Estimates, from a fitted model

# ML-estimated effective electron mass [m_e]
Al$_{0.01}$Ga$_{0.99}$N | 0.209
LiSe | 0.440
Li$_2$Ga$_2$S$_3$O$_{10}$ | 1.28
Zn$_{0.86}$Cd$_{0.14}$Se [F$\bar{4}$3m, No. 216] | 0.134
Fe$_2$S$_3$ | 1.71
SbSiBr | 0.485
Sr$_4$TaLuO$_8$ | 0.93
Y0.9Sc0.1N [Fm-3m] | 0.258
La$_2$Fe$_{1.12}$Mg$_{0.88}$S$_5$ | 6.1
K$_3$SeAu$_4$Cl$_{13}$ | 2.25
Zn$_{0.98}$Cd$_{0.02}$Se | 0.142
Ba$_3$N$_2$ | 0.378
TlPb$_2$I$_5$ | 0.351
MgSn$_2$P$_2$O$_8$ | 1.17
CsCdAs | 0.104
Zn$_2$Ge | 0.140
Ho$_{0.01}$Sn$_{0.15}$In$_{1.69}$Cd$_{1.15}$O$_4$ | 0.219
Li$_3$NdSb$_2$ | 0.331
Cd$_{1.15}$In$_{1.7}$Sn$_{0.1455}$Si$_{0.0045}$O$_4$ | 0.220
TmBr$_3$ | 1.12
K$_9$Ag$_3$BSb$_5$ | 0.414
SrZn$_2$B$_2$O$_6$ | 0.495
Sr$_{0.99}$La$_{0.01}$SnO$_3$ | 0.378
Cd$_{1.45}$In$_{1.1}$Sn$_{0.45}$O$_{1.6}$S$_{2.4}$ | 0.197